At the ML-DFT-HSE06 level, Sr2(PbN2)ICl (P-1) shows an estimated VBM–CBM gap of 2.6 eV.
At the ML-DFT-HSE06 level, Zn2Ag3Sn2Ge3F30 (P-1, triclinic) shows an estimated VBM–CBM gap of 2.7 eV.